Estimated by a model fitted to DFT

{"formula": "cubic MgAu(110) deposited on cubic NbIr3(100)", "xc": "ML-r2SCAN+rVV10", "work of separation [J/m²]": 3.37}
{"formula": "rhombohedral CuRhO2(11-20) deposited on hexagonal BeO(10-10)", "xc": "ML-r2SCAN+rVV10", "work of separation [J/m²]": 1.22}
{"formula": "orthorhombic TaB(001) deposited on hexagonal Tm(0001)", "xc": "ML-r2SCAN+rVV10", "work of separation [J/m²]": 3.76}
{"formula": "trigonal TiS2(0001) deposited on rhombohedral KLuS2(10-11)", "xc": "ML-r2SCAN+rVV10", "work of separation [J/m²]": 0.29}